Surrogate-model predictions

Compound  Theory  Remark  Separation work [J/m2]
Rh (001)/SnO2 (101)  ML-predicted r2SCAN+rVV10  this method failed a lab check: a work of adhesion's change between two substrates  2.36